crystal & theory & remark & work of separation [J/m2] \\
\hline
MoO$_{2}$(101) [P4$_{2}$/mnm]/AgAlSe$_{2}$(110) [I-42d] interface & ML-r2SCAN+rVV10 & this method failed a lab check & 1.06 \\